# Approximate values from a learned model for known or invented materials (not first-principles results)

[ML-r2SCAN] orthorhombic K2Th2O5 [No. 52]: mean electron effective mass = 0.74 electron masses
[ML-HSE06 with spin-orbit coupling where it matters, over all directions] CaSi4C4 [R-3m]: mean electron effective mass = 0.38 electron masses
[ML-r2SCAN] hexagonal K8Th2Sb6O3F40 [No. 180]: mean electron effective mass = 0.98 electron masses
[ML-r²SCAN+rVV10] Cs2AgAsCl6 [Fm-3m]: mean electron effective mass = 0.33 electron masses